Predictions of a model fitted to DFT (not calculations).

[ML-r2SCAN+rVV10] monoclinic CsCd3Ag3B2Te2S6 [C2, #5]: electron effective mass m* = 0.269 m_e
[ML-r2SCAN+rVV10] monoclinic C16H14Ti2O [P21/m, #11]: electron effective mass m* = 7.2 m_e